Surrogate-model predictions

At the ML-predicted r²SCAN+rVV10 level, a film of cubic osmium monosilicide (110) on cubic ruthenium monosilicide (110) shows a work of separation of 5.62 J/m².

According to ML-predicted r²SCAN+rVV10, AgMg(110) on HfSi(111) (FeB structure) (remark: this method has passed no lab check, and failed one on pairs that react) has a work of separation of 2.12 J/m².

According to ML-predicted r²SCAN+rVV10, a film of cubic silver bromide (111) on cubic germanium(111) has a work of separation of 0.83 J/m².

At the ML-predicted r²SCAN+rVV10 level, a film of cubic ZrRh3(100) on hexagonal Pt2Si3(0001) shows a work of separation of 4.71 J/m².